Surrogate-model predictions:

We ran ML-r2SCAN meta-GGA on In2Pd4SrY (#187) and found that its plasma energy in r2SCAN is 5.21 eV.

We ran ML-r2SCAN meta-GGA on a pair of Al_Si and Si_Al antisite defects in Al2CdN4Si (#121) (charge: 0) and found that its energy to exchange two nearby atoms is 0.67 eV.

When the (1 1 1) C16H13NO3 surface (#2) is calculated with ML-r2SCAN+rVV10, the surface energy is 0.13 J/m².

We ran ML-r2SCAN meta-GGA on NaSe3Y2 (#194) and found that its bulk modulus is 50.3 GPa.

When PtSe2 monolayer on a VS2 electrode is calculated with ML-r2SCAN+rVV10 with HSE06 band edges (remark: this method failed a lab check), the electron barrier is 1.23 eV.

We ran ML-r2SCAN meta-GGA on Au3K3S7Se7Sn2 (#148) and found that its electronic permittivity is 6.20.

When Tm on W's site in Ba3W2O9 (R-3c) is calculated with ML-HSE06 hybrid DFT (remark: further charges may be stable; 4f levels left out), the transition level above valence band (+1/0) is 1.20 eV.

We ran ML-r2SCAN meta-GGA on Co in Pd at 500 K and found that its free energy of segregation to grain boundaries is -0.17 eV.

When the V(110)/β-gallia-type Ga2O3(010) interface is calculated with ML-r2SCAN+rVV10 (remark: this method failed a lab check), the work of separation is 3.83 J/m².

We ran ML-r2SCAN+rVV10 on the orthorhombic InGaN2(100) [wurtzite (11-20)]/cubic ZrN(100) interface (remark: this method failed a lab check) and found that its work of separation is 2.49 J/m².

We ran ML-r2SCAN+rVV10 with HSE06 band edges on a cubic Si(111)/orthorhombic Mg2SiO4(010) heterostructure, coincidence cell 2 and found that its valence offset (film less substrate) is 4.07 eV.

When GaS monolayer on a Tl(10-10) electrode is calculated with ML-r2SCAN+rVV10, the unrelaxed work of separation is 0.29 J/m².